According to ML-r²SCAN, a neutral vacant praseodymium site in LaPr₂As₃Rh₃ (space group P2₁) (Pr-rich limit) has an E_form of 4.6 eV.